Machine-learning estimates, not calculations

NbP(101) on a NiSi(001) substrate
functional: estimated r2SCAN+rVV10
work of separation: 3.01 J/m²

P-6m2 TaN(10-11) on Pm-3m LuMg(100)
functional: estimated r2SCAN+rVV10
work of separation: 3.47 J/m²